Output of a DFT surrogate for possibly hypothetical materials (not calculations).

| Formula | Space group | Case | Functional | Surface formation energy [J/m^2] |
|---|---|---|---|---|
| Ra3MgAu5 | Pmmn, #59 | (001)-oriented surface | ML-r²SCAN | 0.44 |
| C2Ir2Ge | Immm, #71 | (101)-oriented surface | ML-r²SCAN | 1.02 |
| Sc3CrO | Cm, #8 | (100)-oriented surface | ML-r²SCAN | 1.34 |
| SbGe2Mg | P4/mmm, #123 | (100)-oriented surface | ML-r²SCAN | 0.40 |
| VSSe | P21/m, #11 | (10-2)-oriented surface | ML-r2SCAN+rVV10 | 0.27 |
| GaAlS3 | Cmc21, #36 | (010)-oriented surface | ML-r2SCAN+rVV10 | 0.15 |
| Y9Ga32Rh12 | Immm, #71 | (121)-oriented surface | ML-r²SCAN | 1.39 |
| HfBe12 | I4/mmm, #139 | (210)-oriented surface | ML-r²SCAN | 2.59 |
| Y12Bi3AsO28 | C2/m, #12 | (100)-oriented surface | ML-r²SCAN | 1.06 |
| InGeS3 | R-3, #148 | (10-11)-oriented surface | ML-r2SCAN+rVV10 | 0.42 |
| magnesium sulphide (MgS) | P63mc, #186 | (21-30)-oriented surface | ML-r2SCAN+rVV10 | 0.76 |
| Sc3Al4In6Ga2F35 | P2/m | (11-1) surface | ML-r²SCAN | 0.30 |
| Li2BaW2O8 | C2/c, #15 | (110)-oriented surface | ML-r²SCAN | 0.37 |
| VCrAlB2 | Cmcm, #63 | (101)-oriented surface | ML-r²SCAN | 2.45 |
| LaFe2Se2 | I4/mmm, #139 | (103)-oriented surface | ML-r²SCAN | 0.51 |
| YRu3Rh2 | P6/mmm, #191 | (21-31)-oriented surface | ML-r²SCAN | 2.22 |